Estimated by a model fitted to DFT

According to ML-estimated r2SCAN+rVV10, a PrPt<sub>2</sub>(110) [Fd-3m]/NdPt<sub>2</sub>(110) [Fd-3m] junction has a work of interfacial separation of 3.74 J/m^2. At the ML-estimated r2SCAN+rVV10 level, a Ni<sub>2</sub>Si(100) [Pnma]/MoP(10-10) [P-6m2] junction shows a work of interfacial separation of 3.44 J/m^2. At the ML-estimated r2SCAN+rVV10 level, a B<sub>6</sub>P(01-12) [R-3m]/BaCu<sub>2</sub>O<sub>2</sub>(100) [I4<sub>1</sub>/amd] junction shows a work of interfacial separation of 2.51 J/m^2. According to ML-estimated r2SCAN+rVV10, a Mo(110) [Im-3m]/Nb<sub>5</sub>N<sub>6</sub>(0001) [P6<sub>3</sub>/mcm] junction has a work of interfacial separation of 2.34 J/m^2. At the ML-estimated r2SCAN+rVV10 level, a Nb<sub>4</sub>N<sub>5</sub>(001) [I4/m]/CdUO<sub>4</sub>(010) [Cmmm] junction (remark: this method failed a lab check: work of separation) shows a work of interfacial separation of 1.93 J/m^2. At the ML-estimated r2SCAN+rVV10 level, a MgF<sub>2</sub>(110) [P4<sub>2</sub>/mnm]/BaPbO<sub>3</sub>(121) [Imma] junction shows a work of interfacial separation of 0.8 J/m^2. According to ML-estimated r2SCAN+rVV10, an Yb(111) [Fm-3m]/Al(100) [Fm-3m] junction has a work of interfacial separation of 2 J/m^2. According to ML-estimated r2SCAN+rVV10, a TiAl(110) [P4/mmm]/PtF<sub>4</sub>(010) [Fdd2] junction (remark: this method failed a lab check: work of separation) has a work of interfacial separation of 5.58 J/m^2. At the ML-estimated r2SCAN+rVV10 level, an Er(0001) [P6<sub>3</sub>/mmc]/TiTc(110) [Pm-3m] junction shows a work of interfacial separation of 3.62 J/m^2. According to ML-estimated r2SCAN+rVV10, a LiPb(01-12) [R-3m]/Al(110) [Fm-3m] junction has a work of interfacial separation of 1.1 J/m^2. At the ML-estimated r2SCAN+rVV10 level, a MoGe<sub>2</sub>(100) [Pnma]/Os(10-10) [P6<sub>3</sub>/mmc] junction shows a work of interfacial separation of 4.09 J/m^2. At the ML-estimated r2SCAN+rVV10 level, an As(0001) [R-3m]/SrCl<sub>2</sub>(110) [Fm-3m] junction (remark: this method failed a lab check: work of separation) shows a work of interfacial separation of 0.25 J/m^2. At the ML-estimated r2SCAN+rVV10 level, a NiAs(10-10) [P6<sub>3</sub>/mmc]/HfB<sub>2</sub>(10-11) [P6/mmm] junction shows a work of interfacial separation of 2.29 J/m^2. According to ML-estimated r2SCAN+rVV10, a NdZn(111) [Pm-3m]/Ba<sub>2</sub>BiSbO<sub>6</sub>(01-12) [R-3] junction (remark: this method failed a lab check: work of separation) has a work of interfacial separation of 2.1 J/m^2. At the ML-estimated r2SCAN+rVV10 level, an AuZn(111) [Pm-3m]/Mg<sub>3</sub>Sb<sub>2</sub>(0001) [P-3m1] junction (remark: this method failed a lab check: work of separation) shows a work of interfacial separation of 1.86 J/m^2. According to ML-estimated r2SCAN+rVV10, a Ni(110) [Fm-3m]/PtTe<sub>2</sub>(0001) [P-3m1] junction has a work of interfacial separation of 2.36 J/m^2.